| Compound | Symmetry | Case | Functional | Remark | Result |
|---|---|---|---|---|---|
| Zn$_{6}$H$_{13}$BrN$_{2}$ | Cmc2$_{1}$, #36 | - | ML-DFT-HSE06 | - | estimated band gap E$_{g}$ 4.3 eV |
| Y$_{3}$Ga$_{5}$ZrO$_{14}$ | P321, #150 | at 300 K | ML-DFT-r2SCAN | - | isotopically pure κ$_{ph}$ 1.2 W m⁻¹ K⁻¹ |
| InSi$_{3}$Se | I$\bar{4}$2d, #122 | - | ML-DFT-r2SCAN | - | shear modulus G 27 GPa |
| YCoN$_{2}$ | Cc, #9 | - | ML-DFT-r2SCAN | - | Drude plasma energy ħΩ_p 1.3 eV |
| cubic RuAl(110) on top of cubic BaS(100) | - | - | ML-r2SCAN+rVV10 with HSE06 band edges | this method failed a lab check | n-type Schottky barrier 0.5 eV |
| K$_{4}$Mg$_{3}$F$_{10}$ | I4/mmm, #139 | - | ML-DFT-r2SCAN | - | hole effective mass m$_{p}$* 9 m_0 |
| Si channel with a Si$_{0.8}$Al$_{0.2}$O$_{1.63}$N$_{0.18}$ dielectric | - | - | ML-r2SCAN with hybrid band edges | a learned potential made the glass; this method failed a lab check | electron injection barrier 2.6 eV |
| orthorhombic BaPdS$_{2}$(010) covered by rhombohedral Bi$_{2}$Te$_{2}$S(0001) | - | - | ML-r2SCAN+rVV10 with HSE06 band edges | - | VBO (Bi$_{2}$Te$_{2}$S relative to BaPdS$_{2}$) -0.3 eV |
| Cu$_{2}$HfSe$_{2}$S | C2/m, #12 | - | ML-DFT-r2SCAN | - | shear modulus G 26 GPa |
| amorphous Ti$_{21.8}$Ge$_{5.9}$Nb$_{4.9}$O$_{67.5}$ | - | - | ML-r2SCAN+rVV10 | a learned potential made the glass | Young's modulus 100 GPa |
| amorphous Si$_{17.2}$Al$_{14.4}$Ta$_{3.5}$O$_{64.9}$ | - | - | ML-DFT-HSE06 | a learned potential made the glass | estimated E$_{g}$ (with band tails) 5.3 eV |
| PbSrMgO$_{3}$ | C2/c, #15 | - | ML-DFT-HSE06 | - | estimated band gap E$_{g}$ 3.3 eV |
| monolayer Bi2Te3 on Tl(10-10) | - | - | ML-r2SCAN+rVV10 with HSE06 band edges | this method failed a lab check | n-type Schottky barrier -0.8 eV |
| AlFeSi$_{9}$As$_{2}$P | P2, #3 | N-for-P substitution (NP) | an ML model of the study of a defect (r2SCAN, against HSE06's band edges) | further charges may be stable | defect formation enthalpy at mid-gap E$_{F}$ under the growth conditions most favourable to the defect 2.2 eV |
| BeZnSi2As4 | I-4 | Be and Zn on each other's sites, charge: 0 | ML-DFT-r2SCAN | - | energy required to interchange two atoms on nearby lattice sites 0.0 eV |
| LiSrSb | Pnma, #62 | (011) face, from the bulk band edges | ML-DFT-HSE06 | - | valence band maximum below the vacuum level 3.0 eV |
| Cu$_{3}$Au$_{4}$Zn | I4/mmm, #139 | (001) face | ML-DFT-PBEsol | - | work function Φ 4.6 eV |
| ZrSiSe–ML HfSe$_{2}$ interface | - | - | ML-r2SCAN+rVV10 | - | unrelaxed work of adhesion 0.3 J m-2 |
| La2CaAsO6 | R-3 | - | ML-DFT-r2SCAN | - | CBM effective mass 4 m_0 |
| Li$_{8}$In$_{31}$AuF$_{40}$ | P1, #1 | - | ML-G0W0 with spin-orbit coupling | - | estimated band gap E$_{g}$ 1.9 eV |
| Sr$_{3}$Cu$_{4}$Ni$_{2}$ | C2/m, #12 | - | ML-DFT-r2SCAN | - | formation energy 0.0 eV atom⁻¹ |
| junction between GaSb$_{0.3125}$As$_{0.6875}$ and Al$_{0.5}$In$_{0.5}$As grown on InP(001) | - | - | ML-HSE06 + spin-orbit coupling | this method failed a lab check | CBO (In$_{0.5}$Al$_{0.5}$As relative to GaAs$_{0.6875}$Sb$_{0.3125}$) 0.2 eV |
| GdMoO$_{4}$Cl | C2/m, #12 | (001) face | ML-RPBE | - | ΔE_CO* (RPBE) -0.2 eV |
| CaZrTeO$_{6}$ | P312, #149 | - | ML-DFT-r2SCAN | - | directionally averaged lattice thermal conductivity κ$_{l}$ at 300 K for a monoisotopic composition (Peierls–Boltzmann equation, r2SCAN) 6 W m⁻¹ K⁻¹ |
| monolayer ZrS2 on Rh(100) | - | - | ML-r2SCAN+rVV10 with HSE06 band edges | this method failed a lab check | n-type Schottky barrier 0.7 eV |
| SrInAlS$_{4}$ | P4/nbm, #125 | In on the Al site (InAl) | ML-DD-RSH-CAM | further charges may be stable | transition level ε(0/+1) measured from the VBM 0.4 eV |
| MnCu$_{3}$Si$_{8}$P$_{12}$ | P1, #1 | (001) face | ML-DFT-r2SCAN | - | surface energy σ 0.9 J m-2 |
| Ba$_{3}$Sc$_{3}$NbV$_{2}$Sn$_{6}$O$_{21}$ | P3m1, #156 | - | ML-r2SCAN+U | - | bulk elastic modulus 78 GPa |
| P63/mmc NbSe2(0001) on P3121 GeO2(10-11) | - | - | ML-r2SCAN+rVV10 with HSE06 band edges | this method failed a lab check | n-type Schottky barrier 1.5 eV |
| In0.3125Al0.6875As0.1875P0.8125/In0.75Al0.25As0.0625P0.9375 on InP(001) | - | - | ML-HSE06 + spin-orbit coupling | this method failed a lab check | VBO (In$_{0.3125}$Al$_{0.6875}$As$_{0.1875}$P$_{0.8125}$ relative to In$_{0.75}$Al$_{0.25}$As$_{0.0625}$P$_{0.9375}$) 0.0 eV |
| Hf(0001)–ML GaSe interface | - | - | ML-r2SCAN+rVV10 | - | unrelaxed work of adhesion 4.3 J m-2 |
| amorphous In23Sb14Ta63 | - | - | ML-r2SCAN+rVV10 | a learned potential made the glass | Young's modulus 107 GPa |